1. ZnGa2O4(110) (Fd-3m)/Bi2SiO5(100) (Cmc21) interface: ML-r2SCAN+rVV10 interface dipole 0.32 eV
2. Sc2Si2O7(010) (C2/m)/MoO3(100) (Pnma) interface: ML-r2SCAN+rVV10 interface dipole -0.37 eV
3. Ca2SiO4(010) (Pnma)/Al2O3(100) (C2/m) interface: ML-r2SCAN+rVV10 interface dipole -1.52 eV
4. CaSO4(010) (Cmcm)/CdSe(100) (F-43m) interface: ML-r2SCAN+rVV10 interface dipole -0.35 eV
5. Hf3Si2(111) (P4/mbm)/AgCoO2(0001) (P63/mmc) interface: ML-r2SCAN+rVV10 interface dipole 0.28 eV
6. CsCl(110) (Pm-3m)/BaTiO3(11-20) (R3m) interface: ML-r2SCAN+rVV10 interface dipole -1.16 eV
7. CaSb2O6(10-11) (P-31m)/SrZrN2(10-14) (R-3m) interface: ML-r2SCAN+rVV10 interface dipole 2.02 eV
8. KZnF3(110) (Pm-3m)/KLaO2(10-14) (R-3m) interface: ML-r2SCAN+rVV10 interface dipole 0.98 eV
9. FeB(001) (Pnma)/CdS(0001)A (P63mc) interface: ML-r2SCAN+rVV10 interface dipole -0.10 eV
10. MgTi2O5(001) (Cmcm)/BiAlO3(11-20) (R3c) interface: ML-r2SCAN+rVV10 interface dipole -0.75 eV
11. Pm-3m CsCl(110) on P-3m1 Nd2O3(0001): ML-r2SCAN+rVV10 interface dipole -1.17 eV
12. SrCl2(111) (Fm-3m)/Bi2MoO6(120) (Pca21) interface: ML-r2SCAN+rVV10 interface dipole 0.18 eV
13. ZrTe2(0001) (P-3m1)/BeO(10-10) (P63mc) interface: ML-r2SCAN+rVV10 interface dipole 0.04 eV
14. AlP(100) (F-43m)/HfO2(111) (Fm-3m) interface: ML-r2SCAN+rVV10 interface dipole 1.31 eV
15. Im-3m Fe(110) on Pm-3m BaSnO3(100): ML-r2SCAN+rVV10 interface dipole 1.13 eV
16. BaMg2As2(0001) (P-3m1)/BaGeO3(001) (P212121) interface: ML-r2SCAN+rVV10 interface dipole 1.61 eV
17. Na2O(110) (Fm-3m)/Y2SiO5(20-1) (C2/c) interface, fit 2: ML-r2SCAN+rVV10 interface dipole -1.44 eV
18. NbAu2(10-10) (P6/mmm)/SnO2(100) (P42/mnm) interface: ML-r2SCAN+rVV10 interface dipole -1.95 eV
19. Pd(110) (Fm-3m)/Cs2O(0001) (R-3m) interface: ML-r2SCAN+rVV10 interface dipole 3.22 eV
20. NaH(100) (Fm-3m)/Ge(100) (Fd-3m) interface, fit 2: ML-r2SCAN+rVV10 interface dipole -2.32 eV
21. LaTe(100) (Fm-3m)/As2Te3(001) (C2/m) interface: ML-r2SCAN+rVV10 interface dipole -1.48 eV
22. AlNbO4(20-1) (C2/m)/GdTaO4(001) (P2/c) interface: ML-r2SCAN+rVV10 interface dipole -0.08 eV
23. F-43m AlSb(110) on Cmc21 BaZnF4(010): ML-r2SCAN+rVV10 interface dipole 1.59 eV
24. SrCaGe(100) (Pnma)/MgO(100) (Fm-3m) interface, fit 2: ML-r2SCAN+rVV10 interface dipole 0.50 eV